Machine-learning estimates (not first-principles results):

* rhombohedral BeSi$_4$C$_4$ (space group R3m, No. 160): ML-TASK predicted band gap 1.5 eV
* cubic TiCoSi (titanium cobalt silicide) (space group F-43m, No. 216), (210) surface plane: ML-RPBE E$_{ads}$(H) from RPBE -0.7 eV
* Na2SiS3 (space group Imm2): ML-r2SCAN meta-GGA bulk modulus B 29 GPa
* BeSi2B2 (space group Pnma): ML-r2SCAN meta-GGA direction-averaged coefficient of linear thermal expansion (CLTE) at room temperature 5 10⁻⁶/K
* Im-3m Ta(110) on C2/c Y2SiO5(20-1): ML-r2SCAN+rVV10 with HSE06 band edges (remark: this method failed a lab check) Schottky barrier to the conduction band 1.9 eV
* Ba2Nb5S9 (space group P4/mmm): ML-r2SCAN meta-GGA r2SCAN plasma frequency 2.7 eV
* stack of two TlOCl monolayers: ML-r2SCAN+rVV10 (remark: this method failed a lab check) interfacial work of separation 0.29 J m⁻²
* Na (110) in contact with LaInO$_3$ (001): ML-r2SCAN+rVV10 (remark: this method failed a lab check) ideal work of separation (W$_{sep}$) 1.1 J m⁻²
* rhombohedral MgZrO$_3$ (magnesium zirconium oxide) (space group R3c, No. 161), Au$_{i}$: an ML model of the study of a defect (r2SCAN, against HSE06's band edges) (remark: further charges may be stable) formation energy of the defect with the Fermi level at mid-gap, under growth conditions that favour it 5.7 eV
* tetragonal AgHgCdInS$_4$ (space group I-4, No. 82): ML-r2SCAN+rVV10 effective mass (holes) 0.9 m0
* Ga$_{0.67}$Sn$_{0.22}$W$_{0.11}$O$_{1.775}$ glass: ML-r2SCAN+rVV10 (remark: a learned potential made the glass) mass density 5.8 g/cm³
* Si$_{0.49}$La$_{0.44}$B$_{0.07}$O$_{1.745}$ glass: ML-r2SCAN+rVV10 (remark: a learned potential made the glass) mass density 4.4 g/cm³